formula & space group & method & formation energy [eV/atom] \\
\hline
tetragonal La1 O1 Sc1 Y2 & P4/mmm & ML-r2SCAN & -1.21 \\